Estimates for ideal, clean interfaces

[ML-predicted r2SCAN+rVV10] CuS(0001) (P63/mmc)/CaO2H2(0001) (P-3m1) interface (remark: this method failed a lab check: work of separation): interfacial work of separation = 0.45 J/m²
[ML-predicted r2SCAN+rVV10] Mo2C(010) (Pbcn)/Sb2TeSe2(0001) (R3m) interface (remark: this method failed a lab check: work of separation): interfacial work of separation = 1.68 J/m²
[ML-predicted r2SCAN+rVV10] Ti2GaN(0001) (P63/mmc)/ZnTiO3(0001) (R-3) interface (remark: this method failed a lab check: work of separation): interfacial work of separation = 3.02 J/m²
[ML-predicted r2SCAN+rVV10] R-3m LiPb(11-20) on Fd-3m Gd2Sn2O7(110) (remark: this method failed a lab check: work of separation): interfacial work of separation = 1.1 J/m²